Output of a DFT surrogate for real and hypothetical materials (not first-principles results)

According to ML-r2SCAN+rVV10, SnHfSe4 in P2/m has a B_0 of 32.3 GPa.